Estimates, from a fitted model

For each compound: ML-estimated Debye temperature [K]; ML-estimated melting temperature [K]; ML-estimated elastic modulus [GPa]
CeFe4Si12: 657 1590 270
K3O: 153 703 8
K3Ta6Nd14O36: 380 2305 160
LaGe3B2: 389 1456 160
Yb2Si2Au: 247 1590 110
Ce2GeGa12: 281 942 90
Ni6GeRh6: 394 1528 230
I41/amd Y0.17Yb0.83PO4: 499 1955 180